Within ML-r2SCAN and HSE06, Bi2Zn5B4O14 [P-1] is found to have a RI of 1.9.
SrMo2O7 [Ama2] was studied in ML-DFT-r2SCAN, where its RI equals 1.8.
Within ML-r2SCAN and r2SCAN+rVV10, CdTlSbTe [R3m] is found to have a RI of 3.7.
Li3P2NO3F9 [Cmc21] was studied in ML-DFT-HSE06, where its RI equals 1.40.
SrMgMnTe3 [Cmcm] was studied in ML-DFT-HSE06, where its RI equals 2.6.
CaLaTaO4F2 [P-1] was studied in ML-DFT-r2SCAN, where its RI equals 1.9.
C5H8AgBrN2 [C2/m] was studied in ML-DFT-HSE06, where its RI equals 1.7.
Within ML-DFT-HSE06, MgZnPt2O6 [Cmmm] is found to have a RI of 2.4.